Estimates, from a fitted model

# ML-estimated formation enthalpy [eV per atom]; ML-estimated thermal conductivity [W m⁻¹ K⁻¹]; ML-estimated volume per atom [Å³]; ML-estimated Debye characteristic temperature [K]
BaB2 -0.17 15.4 18.37 372
K9Na3Si2Se6O28 -1.80 1.22 15.43 328
Cr5Sb3 -0.07 4.60 17.18 304
HoO3 -2.47 2.63 11.79 372
BSnSBr3 -0.66 0.66 27.1 148
InCl3 (indium(III) chloride) (No. 12) -1.41 1.72 26.6 165
CuMoS4 -0.47 4.01 20.8 254
CeB4BrO8 -2.73 4.99 12.74 436